Estimated by a model fitted to DFT

wurtzite GaN in P63mc, Li on Ga's site next to interstitial Ni | estimated HSE06 (remark: shallow levels aren't counted) | transition level for -1/-2 relative to the VBM: 3.18 eV
monoclinic ZrO2 in P21/c, complex of La at a Zr site and W replacing a Zr atom | ML-predicted HSE06 (remark: shallow levels aren't counted) | (0/-1) level measured from the valence band maximum: 3.74 eV
quartz (SiO2) in P3221, interstitial Li as a nearest neighbour of substitutional Ge on the Si site | ML-estimated HSE06 (remark: shallow levels aren't counted) | transition level above valence band (+1/-1): 5.45 eV
α-Al2O3, W on Al's site next to a vacancy of Al | ML-estimated HSE06 (remark: shallow levels aren't counted) | -2/-3 ionization level above the VBM: 6.51 eV